ML estimates for materials that may not exist

When amorphous As22Sb12Te39Se27 is calculated with ML-r²SCAN+rVV10 (remark: a learned potential made the glass), the per-atom formation energy is 0.02 eV per atom.
We ran ML-r²SCAN+rVV10 on the AlN (11−20) (wurtzite type)–Au (001) interface (remark: this method failed a lab check) and found that its work of separation W_sep is 1.54 J m⁻².